Estimates for ideal, clean interfaces

{"compound": "wurtz-stannite Cu₂MgSiSe₄(010)/trigonal CaMg₂As₂(10-11) interface", "method": "ML-estimated r2SCAN+rVV10", "work of separation per unit area [J m-2]": 0.4}
{"compound": "B2 PrCd(100)/tetragonal titanium trialuminide (101) interface", "method": "ML-estimated r2SCAN+rVV10", "work of separation per unit area [J m-2]": 2.6}